Estimated by a model fitted to DFT

YCu$_{5}$(0001) covered by B$_{13}$C$_{2}$(0001) by surrogate r2SCAN+rVV10 => work of separation 3.55 J/m²
cubic C(110) covered by CuAu(110) by surrogate r2SCAN+rVV10 (remark: this method failed a lab check: work of separation) => work of separation 2.73 J/m²
Ag$_{2}$F(10$\bar{1}$0) covered by PtGe$_{2}$(110) by surrogate r2SCAN+rVV10 => work of separation 1.61 J/m²
HfPdSn(110) covered by Cu$_{2}$SnTe$_{3}$(010) by surrogate r2SCAN+rVV10 (remark: this method failed a lab check: work of separation) => work of separation 2.15 J/m²
AlB2-type YSi$_{2}$(11$\bar{2}$0) covered by LaRh(010) by surrogate r2SCAN+rVV10 => work of separation 1.86 J/m²
BaSnO$_{3}$(100) covered by KYS$_{2}$(10$\bar{1}$4) by surrogate r2SCAN+rVV10 => work of separation 2.05 J/m²
TaIrTe$_{4}$(001) covered by PtSb(10$\bar{1}$0) by surrogate r2SCAN+rVV10 => work of separation 0.38 J/m²
Fm-3m Ni(111) on Pmn21 Ag3PS4(100) by surrogate r2SCAN+rVV10 (remark: this method failed a lab check: work of separation) => work of separation 2.04 J/m²
Na(100) covered by Ta$_{2}$B(001) by surrogate r2SCAN+rVV10 => work of separation 1.33 J/m²
bcc W(100) covered by NiSb$_{2}$(010) by surrogate r2SCAN+rVV10 => work of separation 3.15 J/m²
ScS(100) covered by Nb$_{5}$Te$_{4}$(110) by surrogate r2SCAN+rVV10 => work of separation 0.67 J/m²
K$_{2}$PdCl$_{6}$(111) covered by Ge(111) by surrogate r2SCAN+rVV10 => work of separation 0.98 J/m²
Nb$_{5}$Se$_{4}$(100) covered by Ti$_{5}$Si$_{4}$(001) by surrogate r2SCAN+rVV10 => work of separation 1.8 J/m²
KCuO$_{2}$(110) covered by MoP(0001) by surrogate r2SCAN+rVV10 (remark: this method failed a lab check: work of separation) => work of separation 3.63 J/m²
Pmmn TaNi3(010) on Cmcm ZrSi2(021) by surrogate r2SCAN+rVV10 => work of separation 4.52 J/m²
Fd-3m C(111) on F-43m InP(111)B by surrogate r2SCAN+rVV10 => work of separation 1.08 J/m²